Predictions of a model fitted to DFT.

Crystal & Space group & System & Functional & Remark & Result \\
\hline
tetragonal intermetallic MgAlAu₂ & #123 & - & ML-r2SCAN & - & real part of the dielectric constant at a wavelength of 633 nm -28.3 \\
hexagonal BaLiSb (barium lithium antimonide) & #194 & - & ML-r²SCAN+rVV10 & - & first-moment Debye temperature 289 K \\
CaPd(NdO3)2 & R-3 & - & ML-r2SCAN & - & mh* (ab plane) 2.41 mₑ \\
Sn₀.₀₃₁₂₅Ge₀.₉₆₈₇₅/Zn₀.₈₇₅Cd₀.₁₂₅S₀.₃₁₂₅Se₀.₆₈₇₅ heterojunction (substrate: Ge(110)) & - & - & ML-HSE06 with spin–orbit coupling & - & predicted Eg(Zn₀.₈₇₅Cd₀.₁₂₅S₀.₃₁₂₅Se₀.₆₈₇₅) 2.31 eV \\
MgGa2TeS6 & C2/c & - & ML-HSE06 & - & predicted spin-orbit-corrected direct band-gap energy 2.18 eV \\
tetragonal YTeF & #129 & - & ML-r2SCAN & - & mh* (ab plane) 0.302 mₑ \\
tetragonal CaHAt & #129 & - & ML-r²SCAN+rVV10 shifted to the HSE06 gap & - & photovoltaic efficiency limit of a 0.5 μm film from direct optical transitions 0.0 % \\
rhombohedral intermetallic V₇Pu₆ & #166 & - & ML-r2SCAN & - & D(EF) 1.25 per eV per atom \\
Fe2Zn3 & I4/mmm & - & ML-r2SCAN & - & ε″(633 nm) 15.6 \\
monoclinic Tl₂NaCrCl₆ (thallium sodium chromium chloride) & #4 & - & ML-r²SCAN+U+rVV10 shifted to the HSE06 gap & - & predicted optical absorption onset relative to Eg 0.190 eV \\
triclinic Al₄HgSb₄S & #1 & - & ML-r²SCAN+rVV10 & - & energy of the next conduction band above the lowest one 0.47 eV \\
tetragonal intermetallic Zr₁₂CuNi₃Rh₂ & #124 & - & ML-r2SCAN & - & largest sphere-integrated spin magnetic moment 0.17 Bohr magnetons \\
orthorhombic intermetallic BaAl₂₁Sn₁₂Pd₁₁ & #47 & - & ML-PBEsol & - & Fermi-level density of states 0.284 per eV per atom \\
I4₁md TaAs (103) with a P4/mmm MnPt (110) overlayer & - & - & ML-r²SCAN+rVV10 & - & work function difference (MnPt minus TaAs) -0.26 eV \\
V2RuSi2 & C2/m & - & ML-r2SCAN & - & reflectivity (650 nm) 55.1 % \\
Ti5Fe5Re3W3 & P4mm & - & ML-r2SCAN & - & imaginary part of the dielectric constant due to interband transitions at 2 eV 29.6 \\
GaBSb2 & I-42d & Mg on Ga's site & ML-DD-RSH-CAM & further charges may be stable & (0/-) acceptor level below the conduction band 1.02 eV \\
orthorhombic LiP₂O₅ & #36 & - & ML-r²SCAN+U and HSE06 & - & birefringence 0.043 \\
triclinic K₃Ge₃Te₂Se₃S & #2 & - & ML-r²SCAN+rVV10 & - & predicted spin-orbit-corrected direct band-gap energy 1.54 eV \\
Hg15Sr13O28 & P-3 & - & ML-r2SCAN & - & net spin moment 0.000 μ_B/atom \\
Sc3Ti3Be3TlGa2S18 & Pna21 & - & ML-r2SCAN & - & E_coh per atom 4.64 eV atom⁻¹ \\
monoclinic intermetallic Pd₂Zn₃Cu & #15 & - & ML-r2SCAN & - & volume-normalized absorption cross section of a small nanosphere in water (700–1350 nm) 2.52 μm²/μm³ \\
tetragonal LiFe₄P₂ (lithium iron phosphide) & #136 & - & ML-r2SCAN & - & visible light transmittance of a 10 nm film 25.8 % \\
Ti5Ga11 & P4mm & - & ML-r2SCAN & - & smallest intraband plasma frequency 1.94 eV \\